Machine-learning estimates, not calculations

1. HfO2 in Pca21, interstitial Hf next to interstitial Ni: ML-estimated HSE06 (remark: shallow levels aren't counted) transition level above valence band (+5/+4) 2.18 eV
2. 4H-SiC in P63mc, Au on Si's site next to vanadium (V, which isn't a vacancy) on Si's site: estimated HSE06 (remark: shallow levels aren't counted) transition level above valence band (+1/0) 0.36 eV